* CdMgGe2O6 [C2/c]: ML-r2SCAN valence band DOS mass 5.4 m_e
* Rh5Ni3Sc2 [Cmc21, no. 36]: ML-r2SCAN ρλ product along the best axis 11.6 ×10⁻¹⁶ Ω m²
* NiS2O6 [R3, no. 146]: ML-r2SCAN+U shifted to the HSE06 gap energy at which direct absorption first reaches 10 per micrometre 5.50 eV
* VTl3Se4 [I-43m, no. 217]: ML-r2SCAN+rVV10 and r2SCAN highest transverse thin-film piezoelectric coefficient e31,f 1.09 C/m²